Machine-learning estimates, not calculations

Compound	Functional	Remark	Work of separation [J/m²]
film of hexagonal Zr3Al3C5(0001) on perovskite Ti3AlN(110)	ML-predicted r2SCAN+rVV10	-	3.32
film of orthorhombic MoGe2(101) on orthorhombic NiGe(001)	ML-predicted r2SCAN+rVV10	-	3.2
Im-3m W(100) on I-42m Ag2BaGeS4(110)	ML-predicted r2SCAN+rVV10	this method failed a lab check: work of separation	2.57
P6/mmm SrAg5(0001) on F-43m AlAs(110)	ML-predicted r2SCAN+rVV10	this method failed a lab check: work of separation	1.28
film of trigonal TiTe2(0001) on rhombohedral RbNdS2(0001)	ML-predicted r2SCAN+rVV10	this method failed a lab check: work of separation	0.28
film of orthorhombic ZrGe2(010) on cubic HfRu(100)	ML-predicted r2SCAN+rVV10	-	4.24
film of chalcopyrite AgGaTe2(101) on orthorhombic Ba2ZnAs2(010)	ML-predicted r2SCAN+rVV10	-	0.74
film of CsCl-type TbMg(110) on γ-Ca2GeO4(010)	ML-predicted r2SCAN+rVV10	this method failed a lab check: work of separation	1.25
film of hexagonal Nb3S4(10-10) on tetragonal AlInAs2(100) [zincblende (110)]	ML-predicted r2SCAN+rVV10	this method failed a lab check: work of separation	1.07
film of cubic ZrB12(111) on cubic LuMg(111)	ML-predicted r2SCAN+rVV10	-	5.07
film of tetragonal WB(001) on pyrite CuS2(100)	ML-predicted r2SCAN+rVV10	-	1.74
film of TaN(10-11) (P-6m2) on orthorhombic VB(010)	ML-predicted r2SCAN+rVV10	-	4.6
film of cubic NdB6(111) on cubic Fe3O4(111)	ML-predicted r2SCAN+rVV10	-	2.55
film of tetragonal Sn(100) on tetragonal Bi2O2Se(112)	ML-predicted r2SCAN+rVV10	this method failed a lab check: work of separation	0.62
film of tetragonal Nb4N5(001) on cubic CaTe(100)	ML-predicted r2SCAN+rVV10	this method failed a lab check: work of separation	0.73
film of orthorhombic TiGe2(001) on rhombohedral MgTiO3(0001)	ML-predicted r2SCAN+rVV10	this method failed a lab check: work of separation	1.08
Im-3m Ir3Ge7(100) on P4/nmm TmOI(001)	ML-predicted r2SCAN+rVV10	this method failed a lab check: work of separation	0.42
film of tetragonal Nb3Si(100) on tetragonal MoO2(100)	ML-predicted r2SCAN+rVV10	-	3.01
film of tetragonal Sn(100) on tetragonal V8N(110)	ML-predicted r2SCAN+rVV10	-	3.32
film of orthorhombic CsS(011) on cubic LaP(100)	ML-predicted r2SCAN+rVV10	-	0.26
I4/mmm Ba4Sb2O(001) on R-3m Sb2Te2Se(0001)	ML-predicted r2SCAN+rVV10	-	0.43
film of cubic HoTl(100) on β-Ta2N(0001)	ML-predicted r2SCAN+rVV10	-	3.74
film of hexagonal NbSi2(0001) on hexagonal Y5Ge3(0001)	ML-predicted r2SCAN+rVV10	-	2.65
film of cubic LaNi2(100) on orthorhombic Cu2SnTe3(010)	ML-predicted r2SCAN+rVV10	-	2.37